These calculated values have been blurred a little, so none is exact

sapphire (Al2O3), Y_Al-Zr_Al complex by approximate HSE06 (remark: some electrons of Y_Al–Zr_Al(-2) may be the host's own; some electrons of Y_Al–Zr_Al(-3) may be the host's own) → position of the -2/-3 level above the VBM 8.46 eV
baddeleyite-type HfO2, C_O-Ca_Hf complex by approximate HSE06 → (-1/-3) level measured from the valence band maximum 3.93 eV
4H-SiC (P63mc), first-neighbour pair formed by Be at a site normally held by Si and the B-on-C substitution by approximate HSE06 (remark: B_C–Be_Si(+3) can rearrange into a lower defect; B_C–Be_Si(+2) can rearrange into a lower defect; B_C–Be_Si(+2) has rearranged away from the named sites; B_C–Be_Si can rearrange into a lower defect) → energy of the +3/+2 transition above the valence band top 0.23 eV